Properties predicted by machine learning for known or invented materials (not first-principles results):

a-Al2O3 with a Ti3Lu overlayer by ML-r2SCAN (remark: a learned potential made the glass) => W_sep (unrelaxed) 4.05 J m⁻²
Li2WO4·H2O (Ama2) by ML-r2SCAN => incompressibility 28.4 GPa
RuAl(110) on GeO2(101) (rutile structure) by ML-r2SCAN+rVV10 (remark: this method failed a lab check) => interfacial cleavage energy 2.19 J m⁻²
Am6 Co2 P1 (C2/m) by ML-r2SCAN+rVV10 => predicted bandgap 0.00 eV
Ge1 O3 Si1(001) slab (Pmma) by ML-r2SCAN+U+rVV10 => IP 6.02 eV
Ir4 Mn3 V1(10-10) slab (P6_3/mmc) by ML-r2SCAN => surface formation energy 2.50 J m⁻²
Fm-3m Ni(110) on F-43m GaAs(110) by ML-r2SCAN+rVV10 with HSE06 band edges (remark: this method failed a lab check) => n-SBH 0.74 eV
amorphous Ga37Ti6Se57 by ML-r2SCAN with HSE06's shift (remark: a learned potential made the glass; this method failed a lab check) => predicted optical band gap (Tauc) 1.72 eV
In0.625Ga0.375As0.6875P0.3125/In0.375Al0.625As on InAs(001) by ML-HSE06 + SOC (remark: this method failed a lab check) => electron barrier from the first layer into the second layer 0.61 eV
amorphous aluminum silicon hafnium oxynitride (Si/(Al+Si+Hf) = 0.18, Hf/(Al+Si+Hf) = 0.06, N/(N+O) = 0.39) by ML-r2SCAN+rVV10 (remark: a learned potential made the glass) => density (d) 3.61 g/cc
Ba1 O4 Sm2 (Cmcm) by ML-r2SCAN (remark: without LO-TO splitting) => top zone-centre optical mode 558 1/cm
Bi1 Cu1 Pd1 Se3 (P2_12_12_1), magnesium on the copper site by ML-r2SCAN with HSE06 band edges (remark: further charges may be stable) => (+/0) level relative to the valence band maximum 1.00 eV
Ca1 K4 O3 (Cc) by ML-r2SCAN => electron effective mass m* 0.50 m₀
Ca1 Cr1 Sb1 (P4/nmm) by ML-r2SCAN (remark: without LO-TO splitting) => top zone-centre optical mode 227 1/cm
a-SiO2 with a Zr3Pb overlayer by ML-r2SCAN (remark: a learned potential made the glass) => W_sep (unrelaxed) 0.99 J m⁻²
amorphous Fe oxynitride with 18% N by ML-r2SCAN with HSE06's shift (remark: a learned potential made the glass; this method failed a lab check) => predicted optical band gap (Tauc) 3.33 eV
Ge1−xSnx (x = 0.0625)/GaAs1−xSbx (x = 0.125) grown on Ge(110) by ML-HSE06 + SOC (remark: this method failed a lab check) => electron barrier from the first layer into the second layer 0.09 eV
YbFe4P12 (Im-3) by ML-r2SCAN+rVV10 (remark: without LO-TO splitting) => top zone-centre optical mode 442 1/cm
amorphous Sn54N18H22Ca6 at 2.294 g/cm³ by ML-r2SCAN+rVV10 (remark: a learned potential made the glass) => energy of formation -0.04 eV/atom
amorphous Ge16Sb19Se38Si27 by ML-r2SCAN (remark: a learned potential made the glass) => static relative permittivity 14.4
In7As5Te3 (R3m), (10-14) surface, from the bulk band edges by ML-r2SCAN+rVV10 => IP 5.03 eV
monolayer PtSe2 on 1T-TaSe2 by ML-r2SCAN+rVV10 => W_ad (unrelaxed) 0.29 J m⁻²
W host with Mn solute at T = 700 K by ML-r2SCAN => grain boundary segregation free energy -0.64 eV
β-AlxIn1−xGaO3 (x = 0.5)/β-Al1.5In0.25Ga0.25O3 grown on β-In0.25Ga1.75O3(010) by an ML model of a dielectric-dependent hybrid + SOC (remark: this method failed a lab check) => hole barrier from the first layer into the second layer 0.37 eV